Estimates, from a fitted model

Columns: ML-estimated band-gap energy [eV]; ML-estimated ΔH_f [eV/atom]; ML-estimated total thermal conductivity [W/(m K)]
InSBr: 3.02, -0.9, 1.79
GaCu₀.₉₂Tl₀.₀₈S₂: 2.34, -0.73, 3.31
BaTl2GeTe4: 0.87, -0.67, 0.428
Sb₂Se₂.₉S₀.₁: 1.16, -0.26, 0.83
NaVS3: 1.29, -1.0, 1.37
KCuSn₀.₈Ba₀.₂Se₃: 1.38, -0.8, 0.62
B₀.₉P₀.₁: 2.99, -0.28, 54
Cd₂Ag₂S₃: 1.62, -0.44, 0.75